| Compound | Space group | Functional | Position of the reflectivity dip [nm] |
|---|---|---|---|
| Ca₄La₂Mg₁₃Cu₇ | P4/mmm, #123 | ML-r²SCAN | 488 |
| Sm₃Zr₂ScAl₃Ge₃ | Pnma, #62 | ML-r²SCAN | 512 |
| Sr₃Hf₂N₄ | Imma, #74 | ML-r²SCAN | 550 |
| Ti₂MoCr | R3̄m, #166 | ML-r²SCAN | 452 |
| MgNiZnGa | Pmmm | ML-r²SCAN | 554 |
| Nb4NiRu | P4/mmm | ML-r²SCAN | 457 |
| FeTi2MgC | P4/mmm | ML-r²SCAN | 497 |
| Ta₂MnCoIr₂Si₂ | P4̄m2, #115 | ML-r²SCAN | 591 |
| LaTi₃RhB | P3m1, #156 | ML-r²SCAN | 468 |
| MgPdIrGa | F4̄3m, #216 | ML-r²SCAN | 458 |
| Y₃RhPd₂Al₂Sn | Amm2, #38 | ML-r²SCAN | 577 |
| Gd₄ON₃ | Pm3̄m, #221 | ML-r²SCAN | 630 |
| Hf₂YRh₃ | P3̄m1, #164 | ML-r²SCAN | 454 |
| GeTa₄W₅ | P4/mmm, #123 | ML-r²SCAN | 444 |
| Sr₄Tb₈Se₉ | R3̄m, #166 | ML-r2SCAN+rVV10 | 430 |
| Ca₄Au₂Ag₃ | P3̄m1, #164 | ML-r²SCAN | 619 |
| LuHg₂ | P6/mmm, #191 | ML-r²SCAN | 447 |
| ordered ZrMg₀.₅Zn₀.₅ | P4/mmm, #123 | ML-r²SCAN | 478 |
| SrMg4Cu2 | P42/mnm | ML-r²SCAN | 585 |
| Y₃IrIn₃Ge₂ | P6̄2m, #189 | ML-r²SCAN | 521 |
| Y₃NiGa₃Bi₂ | R3, #146 | ML-r²SCAN | 503 |
| ZrVCSe | P3̄m1, #164 | ML-r²SCAN | 443 |
| Sr₈Al₅PtSe₃ | P2₁2₁2₁, #19 | ML-r²SCAN | 450 |
| Y₂RhZn₂ | P4/mbm, #127 | ML-r²SCAN | 503 |
| Rb₈Rh₃F | R3̄m, #166 | ML-r2SCAN+rVV10 | 520 |
| Sr₃Ca₂Sn | Cmmm, #65 | ML-r²SCAN | 456 |
| Sr₃AgAl | Pmmn, #59 | ML-r²SCAN | 461 |
| Li₂CuSnSe₃S | Cm, #8 | ML-r2SCAN+rVV10 | 573 |
| Ce7Nb2Ga2Fe4Pt3 | P-1 | ML-r²SCAN | 464 |
| PdSn2 | I4/mcm | ML-r²SCAN | 531 |
| ThRu₂Si₂ | Immm, #71 | ML-r²SCAN | 590 |
| La₂Mo₂As₂O | I4/mmm, #139 | ML-r²SCAN | 510 |